ML-r2SCAN+rVV10 predicts that Y6Cr3Te7Au2Se3 in P4/m has an E_form of -1.29 eV atom⁻¹.